Crystal, Space group, Case, Method, Remark, Defect formation energy of the +1 charge state for EF at the valence band edge [eV]
orthorhombic Lu₂WO₆, P2₁2₁2₁, "Cl_O center, at the defect's most favorable μ limit", ML-r²SCAN with HSE06 band edges, further charges may be stable, -2.0
rhombohedral Ba₂SrTeO₆, R3̄, "Mn_Sr center, at the defect's most favorable μ limit", ML-r²SCAN with HSE06 band edges, further charges may be stable, -1.5
triclinic SrWON₂, P1, "Hᵢ center, at the defect's most favorable μ limit", ML-r²SCAN with HSE06 band edges, further charges may be stable, -0.3
monoclinic SrZn₂(AsO₄)₂, P2₁/c, "N_O center, at the defect's most favorable μ limit", ML-r²SCAN with HSE06 band edges, further charges may be stable, 2.4
Ag2CdSnSeS3, Cm, "Pd on Sn's site, in the growth that favours it most", ML-r²SCAN+rVV10 with HSE06 band edges, further charges may be stable, 2.0
rhombohedral HgCdTeSe, R3m, "F_Se center, at the defect's most favorable μ limit", ML-r²SCAN+rVV10 with HSE06 band edges, further charges may be stable, 0.9
hexagonal Sc₃CuGeS₇, P6₃, "Ge_Sc center, at the defect's most favorable μ limit", ML-r²SCAN with HSE06 band edges, further charges may be stable, 0.7
cubic CaSe (calcium monoselenide), Fm3̄m, "Y_Ca center, at the defect's most favorable μ limit", ML-r²SCAN+rVV10 with HSE06 band edges, further charges may be stable, -2.5
PrOI, P4/nmm, "O on I's site, in the growth that favours it most", ML-r²SCAN+rVV10 with HSE06 band edges, further charges may be stable, 1.0
rhombohedral LiAsF₆ (lithium hexafluoroarsenate(V)), R3̄, "Fᵢ center, at the defect's most favorable μ limit", ML-r²SCAN with HSE06 band edges, further charges may be stable, 1.2
monoclinic SiS₂ (silicon(IV) sulfide), P2₁/c, "Hᵢ center, at the defect's most favorable μ limit", ML-r²SCAN with HSE06 band edges, further charges may be stable, -0.3
hexagonal Ca₂CuZn₂P₃, P6₃/mmc, "Hᵢ center, at the defect's most favorable μ limit", ML-r²SCAN with HSE06 band edges, further charges may be stable, 1.7
Lu2Ge4O11, C2/c, "Zr on Lu's site, in the growth that favours it most", ML-r²SCAN with HSE06 band edges, further charges may be stable, -3.0
tetragonal GdZr₆TaO₁₆, I4̄m2, "Hᵢ center, at the defect's most favorable μ limit", ML-r²SCAN with HSE06 band edges, further charges may be stable, -1.9
triclinic ScPSe₃S, P1̄, "Mg_Sc center, at the defect's most favorable μ limit", ML-r²SCAN+rVV10 with HSE06 band edges, further charges may be stable, 0.8
monoclinic Ag₂HgSiS₄, Pc, "V_Hg center, at the defect's most favorable μ limit", ML-r²SCAN with HSE06 band edges, further charges may be stable, 1.7
triclinic Cs₄Ca₂Cd₈GeS₁₄, P1̄, "V_S center, at the defect's most favorable μ limit", ML-r²SCAN+rVV10 with HSE06 band edges, further charges may be stable, 0.3
tetragonal Lu₂SnO₅, P4₂/nmc, "Luᵢ center, at the defect's most favorable μ limit", ML-r²SCAN with HSE06 band edges, further charges may be stable, 1.9
Cu3Ga3Te4Se2, C2, "interstitial H, in the growth that favours it most", ML-r²SCAN+rVV10 with HSE06 band edges, further charges may be stable, 1.4
monoclinic Bi₃InSn₂S₈, Cc, "Cr_Sn center, at the defect's most favorable μ limit", ML-r²SCAN+rVV10 with HSE06 band edges, further charges may be stable, 0.6
orthorhombic ErCuS₂, Pnma, "Mg_Cu center, at the defect's most favorable μ limit", ML-r²SCAN with HSE06 band edges, further charges may be stable, -0.2
RbNdS2, R-3m, "S vacancy, in the growth that favours it most", ML-r²SCAN+rVV10 with HSE06 band edges, further charges may be stable, -1.4
tetragonal Li₂CN₂ (lithium carbodiimide), I4/mmm, "Ca_Li center, at the defect's most favorable μ limit", ML-r²SCAN with HSE06 band edges, further charges may be stable, -1.5
triclinic Sb₂OSe₂, P1̄, "N_O center, at the defect's most favorable μ limit", ML-r²SCAN+rVV10 with HSE06 band edges, further charges may be stable, 2.9
cubic nickel monoxide, -, "Zn_Ni center, at the defect's most favorable μ limit", ML-r²SCAN with HSE06 band edges, further charges may be stable, 0.3
SrSiTeO6, P312, "Si vacancy, in the growth that favours it most", ML-r²SCAN with HSE06 band edges, further charges may be stable, 5.2
SrGeO3, C2/c, "Al on Ge's site, in the growth that favours it most", ML-r²SCAN with HSE06 band edges, further charges may be stable, 1.4
orthorhombic PbCO₃ (lead(II) carbonate), Pnma, "Hᵢ center, at the defect's most favorable μ limit", ML-r²SCAN with HSE06 band edges, further charges may be stable, -1.4
trigonal CaTiTeO₆, P312, "vanadium-for-Ti substitution, at the defect's most favorable μ limit", ML-r²SCAN with HSE06 band edges, further charges may be stable, -2.1
triclinic Am₂HfPd₂O₉, P1, "V_Am center, at the defect's most favorable μ limit", ML-r²SCAN with HSE06 band edges, further charges may be stable, 3.4
orthorhombic Na₂HgGeSe₄, Pmn2₁, "V_Se center, at the defect's most favorable μ limit", ML-r²SCAN with HSE06 band edges, further charges may be stable, 0.7
BaMo4O8(PO4)2, I-42m, "Mn on Mo's site, in the growth that favours it most", ML-r²SCAN with HSE06 band edges, further charges may be stable, 1.2